Machine-learning estimates for real and hypothetical materials (not calculations).

We ran an ML model of the study of adsorption in HSE06+D4 (starting from r2SCAN's structures) on the (130) surface of Ta3ZnC in Cmcm and found that its H* adsorption energy ΔE_ads (hybrid DFT, HSE06+D4) is -1.42 eV.

When amorphous Si57Y36Ta7 oxynitride with 36% N is calculated with ML-r2SCAN (remark: a learned potential made the glass), the formation energy is -2.52 eV per atom.

When the Sr_Mg defect in Mg4ZrN4 in No. 2 (under the most favorable growth conditions for the defect) is calculated with ML-r2SCAN with HSE06 band edges (remark: further charges may be stable), the formation energy ΔEf with the Fermi level at the center of the bandgap is 1.16 eV.

We ran ML-r2SCAN+U on Ca2NiPaO6 in No. 17 and found that its incompressibility is 140 GPa.

When the (21-30) surface of Zr6AlAs2 in P-62m is calculated with ML-r2SCAN, the surface energy per unit area is 1.84 J/m2.

We ran ML-r2SCAN+U on As4Se3SF4 in No. 1 (at a temperature of 300 K) and found that its κ_lat without phonon-isotope scattering is 0.77 W/m-K.

We ran ML-r2SCAN on the Sr2Mg3S5(10-17) surface in No. 166 and found that its surface energy per unit area is 0.48 J/m2.

We ran ML-r2SCAN with HSE06 band edges on the H_i defect in Hf2ON2 in No. 9 (under the most favorable growth conditions for the defect) (remark: further charges may be stable) and found that its formation energy ΔEf with the Fermi level at the center of the bandgap is 0.80 eV.